Machine-learning estimates, not calculations

compound  theory  remark  result
Pd(001) on Al-ended V2AlC(0001) (211 MAX structure)  ML-estimated r²SCAN+rVV10  this method has passed no lab check, and failed one on pairs that react  separation work 4.9 J/m^2
ScPt(110) (Pm-3m)/LiZnN(110) (F-43m) interface  ML-estimated r²SCAN+rVV10  this method failed a lab check: work of separation  ideal work of separation (W_sep) 3.35 J/m^2